Machine-learning estimates, not calculations

With ML-predicted hybrid DFT (HSE06), we obtain for a defect pair of a substitutional Nb impurity at the Ge site and a substitutional S impurity at the O site in alpha-quartz germanium dioxide [P3$_1$21] a pair binding energy for $\mathrm{Nb_{Ge}}^{0}$ + $\mathrm{S_{O}}^{0}$ + e⁻ -> ($\mathrm{Nb_{Ge}}$–$\mathrm{S_{O}}$)$^{-}$ (isolated defects minus complex) of 0.42 eV.
With ML-predicted hybrid DFT (HSE06), we obtain for N on C's site next to O on Si's site in 4H-SiC [P63mc] a pair binding energy for $\mathrm{N_{C}}^{+}$ + $\mathrm{O_{Si}}^{0}$ -> ($\mathrm{N_{C}}$–$\mathrm{O_{Si}}$)$^{+}$ (isolated defects minus complex) of 1.32 eV.
Calculations on a defect pair of a substitutional Ga impurity at the Al site and a substitutional Mn impurity at the Al site in wurtzite aluminum nitride with ML-estimated hybrid DFT (HSE06) yield a pair binding energy for p-type limit, E$_F$ = E$_v$ (isolated defects minus complex) of -0.01 eV.
Calculations on a defect pair of a substitutional C impurity and a substitutional Se impurity in diamond-cubic germanium [Fd-3m] with surrogate hybrid DFT (HSE06) yield a pair binding energy for $\mathrm{C_{Ge}}^{0}$ + $\mathrm{Se_{Ge}}^{2+}$ -> ($\mathrm{C_{Ge}}$–$\mathrm{Se_{Ge}}$)$^{2+}$ (isolated defects minus complex) of -0.25 eV.